Estimated by a model fitted to DFT

Crystal, Functional, Remark, Work of separation [J/m²]
trigonal Pd3P2S8 (0001) deposited on cubic C (111), surrogate r2SCAN+rVV10, -, 0.93
orthorhombic RuB2 (100) deposited on hexagonal Sc2O2S (0001), surrogate r2SCAN+rVV10, this method failed a lab check: work of separation, 1.33
I41md NbP(101) on Pm-3m HfRu(110), surrogate r2SCAN+rVV10, -, 3.78
monoclinic Ga2Se3 (010) deposited on cubic InSb (100), surrogate r2SCAN+rVV10, -, 0.48
R-3m Pt3Te4(0001) on I-42d CaGeN2(110), surrogate r2SCAN+rVV10, this method failed a lab check: work of separation, 0.58
cubic AlP (111)A deposited on monoclinic PrNbO4 (22-1), surrogate r2SCAN+rVV10, -, 1.47
P4/mmm CuAu(110) on C2 Ni5Ge3(100), surrogate r2SCAN+rVV10, -, 2.83
tetragonal BaWO4 (112) deposited on tetragonal SrTiN2 (001), surrogate r2SCAN+rVV10, -, 0.76
Pm-3n Nb3Sn(100) on Fm-3m La(111), surrogate r2SCAN+rVV10, -, 2.7
monoclinic ZrS3 (001) deposited on orthorhombic Sr2Sn (100), surrogate r2SCAN+rVV10, -, 1.06
cubic Ni (100) deposited on rhombohedral Bi4Te3 (01-15), surrogate r2SCAN+rVV10, this method failed a lab check: work of separation, 2.42
cubic Pd (111) deposited on hexagonal MoTe2 (0001), surrogate r2SCAN+rVV10, this method failed a lab check: work of separation, 1.59
cubic Mo3Ga (111) deposited on trigonal Ge2As2Te5 (0001), surrogate r2SCAN+rVV10, this method failed a lab check: work of separation, 2.86
anatase-structured TiO2 (101)/Al (001) interface, surrogate r2SCAN+rVV10, this method failed a lab check: a work of adhesion's change between two substrates, 1.01
hexagonal Hf5Si3 (10-10) deposited on hexagonal Hf5Al3N (10-10), surrogate r2SCAN+rVV10, -, 4.51
Sr-terminated SrHfO3 (010)/Mg (0001) interface, surrogate r2SCAN+rVV10, this method failed a lab check: a work of adhesion's change between two substrates, 0.73